Estimates from a network trained on simulations for known or invented materials

the Y₀.₅Bi₀.₅Sc₀.₅In₀.₅O₃/AgTaₓNb₁₋ₓO₃ (x = 0.5) interface on LaAl₀.₇₅Sc₀.₂₅O₃(001) was studied in an ML model of a dielectric-dependent hybrid + spin-orbit coupling (remark: this method failed a lab check), where its barrier height for holes going from Y₀.₅Bi₀.₅Sc₀.₅In₀.₅O₃ to AgTa₀.₅Nb₀.₅O₃ equals 0.19 eV.
Within ML-DFT-r2SCAN, AsInB5 (space group Cm) is found to have a formation energy per atom of 0.01 eV atom⁻¹.
Within ML-DFT-r2SCAN, amorphous Fe₄₃P₄₆Ti₁₁ (remark: a learned potential made the glass) is found to have a density ρ of 5.65 g cm⁻³.
HgBe₄Te₅ (space group No. 119) was studied in ML-DFT-r2SCAN, where its estimated band gap E_g equals 1.56 eV.
Within ML-r²SCAN+rVV10 with HSE06 band edges, antisite S on the Zn sublattice (SZn) in Zn₅Al₂S₈ (space group No. 162) (remark: further charges may be stable) is found to have a charge-state transition level (0/+) referenced to the VBM of 0.58 eV.
Within ML-DFT-r2SCAN, amorphous Sn80Zn12Ga8 oxide (remark: a learned potential made the glass) is found to have a static k value of 14.5.
the Pnma Ni₂Si(001)/Fm3̄m Rh(110) interface was studied in ML-r²SCAN+rVV10 (remark: this method failed a lab check), where its work of separation (WoS) equals 4.93 J/m2.
K₃TaPo₃Se (space group No. 160) was studied in ML-r²SCAN+rVV10, where its electron band mass equals 1.00 mₑ.
Within ML-DFT-r2SCAN, Ca2Pd (space group Pnma) is found to have a shear modulus of 15.4 GPa.
Within ML-r²SCAN+rVV10, the P6̄m2 NbN(101̄1)/Pm3̄m HoTl(111) interface (remark: this method failed a lab check) is found to have a work of separation (WoS) of 2.92 J/m2.
Within ML-r²SCAN with HSE06 band edges, Al incorporated on the Mg sublattice (AlMg) in ordered Mg₀.₂₅Zn₀.₇₅S (space group No. 215) (in the growth that favours it most) (remark: further charges may be stable) is found to have a midgap formation energy of -0.59 eV.
K on Ba's site in BaBi2B4O10 (space group P21/c) was studied in ML-DD-RSH-CAM (remark: further charges may be stable), where its charge-state transition level (-/0) referenced to the VBM equals 1.13 eV.
The (-111) surface of Ga27As25P2 (space group P1) was studied in ML-RPBE, where its E_ads(O) from RPBE equals 0.87 eV.
a Mo(110)/ZrO₂(101) (tetragonal zirconia type) stack was studied in ML-r²SCAN+rVV10 with HSE06 band edges, where its electron injection barrier equals 1.53 eV.
Within ML-r²SCAN+rVV10, Cu₆In₂O₇ (space group No. 15) is found to have a formation energy per atom of -0.98 eV atom⁻¹.
Ag(001) on Sn-ended CaSnO3(010) (orthorhombic perovskite structure) was studied in ML-r²SCAN+rVV10 with HSE06 band edges, where its electron injection barrier equals 1.39 eV.